Calculated results with some random noise added

Within approximate HSE06, S on O's site next to a vacancy of O in monoclinic HfO2 (space group P21/c) (remark: a level of S_O–v_O may be missing) is found to have an Eb for (S_O-V_O) (q = +1) formed from S_O (q = 0) + V_O (q = +1) (energy released on pairing) of 1.27 eV.
Within approximate HSE06, a complex of a lanthanum atom occupying a zirconium lattice site and a tungsten atom occupying a hafnium lattice site (La_Zr–W_Hf) in ordered Hf0.5Zr0.5O2 (space group #7) (ordered alloy structure) is found to have an Eb for (La_Zr-W_Hf) (q = -3) formed from La_Zr (q = -1) + W_Hf (q = -2) (energy released on pairing) of 0.32 eV.
Cl on Se's site next to a vacancy of Zn in zinc-blende ZnSe (space group F-43m) was studied in approximate HSE06, where its Eb for (Cl_Se-V_Zn) (q = -1) formed from Cl_Se (q = +1) + V_Zn (q = -2) (energy released on pairing) equals 1.14 eV.
Within approximate HSE06, a complex of a beryllium atom occupying an aluminum lattice site and a hafnium atom occupying an aluminum lattice site (Be_Al–Hf_Al) in wurtzite AlN (space group #186) is found to have an E(+1/0) - E_VBM of 0.57 eV.
Within approximate HSE06, C on Si's site next to interstitial F in α-quartz SiO2 (space group P3221) (remark: C_Si–F_i(0) can rearrange into a lower defect; C_Si–F_i can rearrange into a lower defect; F_i can rearrange into a lower defect) is found to have an Eb for (C_Si-F_i) (q = 0) formed from C_Si (q = 0) + F_i (q = 0) (energy released on pairing) of 1.17 eV.
Within approximate HSE06, a complex of a tin atom occupying a germanium lattice site and oxygen in an interstitial position (Sn_Ge–O_i) in zinc-blende Si0.5Ge0.5 (ordered alloy structure) (remark: Sn_Ge–O_i(0) can rearrange into a lower defect; Sn_Ge(0) can rearrange into a lower defect) is found to have an Eb for neutral defects (energy released on pairing) of -0.05 eV.
Potassium hopping between interstitial positions in hexagonal La2O3 (charge state +1) was studied in approximate r²SCAN, where its migration barrier in the (0 0 1) plane equals 1.31 eV.
A substitutional oxygen impurity (O_C) in diamond (C) was studied in approximate HSE06, where its acceptor ionization energy (0/-1) equals 4.59 eV.
Gold hopping between interstitial positions in anatase TiO2 (charge state +3) was studied in approximate HSE06, where its migration barrier for 3D diffusion equals 1.69 eV.
Cobalt hopping between interstitial positions in rutile GeO2 (charge state +2, unpaired electrons: 1) was studied in approximate r²SCAN (remark: By the program's test, r2SCAN's top is a crossing of two electronic states, and not a smooth saddle; If the spin changes on the way, to 3 unpaired electrons, the barrier in r2SCAN could be as low as 0.66 eV; If the spin changes on the way, to 3 unpaired electrons, the barrier in HSE06 could be as low as 0.41 eV), where its ΔEm ([0 0 1] direction) equals 1.2 eV.
Within approximate HSE06, a complex of a substitutional gallium impurity and a substitutional platinum impurity (Ga_Si–Pt_Si) in diamond cubic Si is found to have an Eb for neutral defects (energy released on pairing) of 1.12 eV.
Within approximate HSE06, Li on Be's site next to Li on Be's site in wurtzite BeO (space group P63mc) is found to have an E(+1/0) - E_VBM of 0.54 eV.
Zinc hopping between interstitial positions in θ-Al2O3 (charge state 0) was studied in approximate r²SCAN, where its ΔEm ([0 1 0] direction) equals 0.52 eV.
A complex of a beryllium atom occupying a silicon lattice site and hydrogen in an interstitial position (Be_Si–H_i) in 4H-SiC (space group #186) was studied in approximate HSE06, where its Eb for Fermi level at the valence band maximum (energy released on pairing) equals 1.54 eV.
A complex of an arsenic atom occupying a tellurium lattice site and a phosphorus atom occupying a tellurium lattice site (As_Te–P_Te) in sphalerite-type CdTe was studied in approximate HSE06, where its Eb for (As_Te-P_Te) (q = -2) formed from As_Te (q = -1) + P_Te (q = -1) (energy released on pairing) equals 0.05 eV.
Within approximate HSE06, a complex of a substitutional nitrogen impurity and a substitutional silicon impurity (N_Ge–Si_Ge) in diamond-cubic Ge is found to have an Eb for neutral defects (energy released on pairing) of 0.31 eV.